- NbSbO₅ in P2₁/c: ML-HSE predicted minimum vertical gap between the valence and conduction bands 4.09 eV